Surrogate-model predictions for known or invented materials (not calculations).

- Ac1 As3 B1 Fr3 (space group Pnma), Fe incorporated on the Fr sublattice: ML-r²SCAN+rVV10 with HSE06 band edges (remark: further charges may be stable) transition level above valence band (+1/0) 0.53 eV
- Cu1 Ga1 Mg1 S3 (space group Cm), antisite Mg on the Cu sublattice: ML-HSE06 hybrid DFT (remark: further charges may be stable) transition level above valence band (+1/0) 2.02 eV